Machine-learning estimates, not calculations

We ran surrogate r2SCAN+rVV10 on Pm-3m TbHg(110) on Pm-3m Cu3Au(111) and found that its ideal work of separation (W_sep) is 2.53 J m⁻².